Machine-learning estimates, not calculations

Crystal	Symmetry	System	Method	Remark	Result
ZrN	Fm-3m	vacancy-mediated P_N (V_N partner), rock-salt	estimated r2SCAN	-	energy barrier for diffusion (excluding formation) 4.06 eV
β-Ga2O3	-	W substituting for Ga beside a B_Ga substitution	surrogate HSE06	shallow levels aren't counted	location of ε(+2/+1) above the valence band edge 2.49 eV
ZnSe	-	mobile interstitial Sc with charge +1, zinc-blende	ML-predicted r2SCAN	-	long-range migration barrier 1.16 eV
zinc-blende GaAs	-	complex of Al in place of one Ga atom and an As_Ga substitution	ML-predicted HSE06	shallow levels aren't counted	transition level above valence band (+1/0) 0.8 eV
zircon-type HfSiO4	-	Cu_i defect paired with substitutional Be on the Si site at nearest-neighbour distance	ML-estimated HSE06	-	binding energy, neutral complex from neutral partners 8.55 eV
hexagonal La2O3	P-3m1	substitutional Fe on the La sublattice next to a K interstitial	ML-HSE06	-	neutral-state association energy 3.02 eV
h-BN	-	Li_B substitutional defect next to the Hf-on-B substitution	ML-HSE06	-	complex binding energy, Hf_B(+1) + Li_B(-1) → Hf_B–Li_B(0) 2.15 eV
monoclinic HfO2	P21/c	oxygen atom at an interstitial site beside a Cd_Hf substitution	estimated HSE06	-	binding energy of the complex formed via Cd_Hf(0) + O_i(0) → Cd_Hf–O_i(0) 1.38 eV
wurtzite GaN	P63mc	Ge substituting for Ga beside Ba substituting for Ga	surrogate HSE06	shallow levels aren't counted	transition level below conduction band (+2/+1) 2.99 eV
silicon	-	one Fe atom in an interstitial position directly beside one Ni atom in an interstitial position	ML-HSE06	shallow levels aren't counted	transition level for +1/0 relative to the VBM 0.74 eV
rhombohedral LaAlO3	R-3c	first-neighbour pair formed by interstitial N and the W-on-Al substitution	ML-predicted HSE06	shallow levels aren't counted	-1/-2 ionization level above the VBM 5.15 eV
β-Si3N4	P63/m	Fe on Si's site next to Ta on Si's site	surrogate HSE06	shallow levels aren't counted	(-1/-2) level measured from the valence band maximum 4.62 eV
2H-MoS2	P63/mmc	Hf replacing a Mo atom beside substitutional Al on the Mo sublattice	ML-HSE06	-	binding energy for E_F pinned at mid-gap -0.28 eV
α-quartz SiO2	P3221	1NN complex of an extra F atom between lattice sites with substitutional O on the Si site	surrogate HSE06	-	association energy for O_Si(+1) + F_i(0) → O_Si–F_i(+1) 3.95 eV
CaF2	Fm-3m	strontium migration by the interstitial mechanism, fluorite-type, charge +2	estimated HSE06	-	diffusion barrier 2.36 eV
bixbyite In2O3	-	As on In's site next to Mo on In's site	estimated HSE06	shallow levels aren't counted	location of ε(+3/+2) above the valence band edge 1.69 eV